1. Cu2CdSnSe3S [Cm], Al on Sn's site: ML-r²SCAN with HSE06 band edges (remark: further charges may be stable) (0/-) acceptor level above the valence band 0.03 eV
2. BaMnSc2S5 [Pmc2_1, No. 26], sulfur-on-scandium antisite: ML-DFT-HSE06 (remark: further charges may be stable) (0/-) acceptor level above the valence band 0.97 eV